Cu3PdO2S2 [No. 35] by ML-DFT (r2SCAN) -> c_v at 298 K 0.435 J/g·K